Output of a DFT surrogate for possibly hypothetical materials

When amorphous Si51Ni49 oxide is calculated with ML-r2SCAN with HSE06's shift (remark: a learned potential made the glass; this method failed a lab check), the estimated band gap energy by the Tauc method is 4.89 eV. When monoclinic AlSc6PrGe6 (C2/m, #12) is calculated with ML-r2SCAN, quasi-harmonic to first order, the r²SCAN orientation-averaged coefficient of linear thermal expansion at 300 K is 11.9 10⁻⁶/K. We ran ML-r2SCAN, quasi-harmonic to first order on rock-salt terbium monophosphide and found that its r²SCAN orientation-averaged coefficient of linear thermal expansion at 300 K is 8.9 10⁻⁶/K. We ran ML-DFT-r2SCAN on the AlN(0001)/BeCu interface and found that its interfacial energy σ is 1.88 J/m².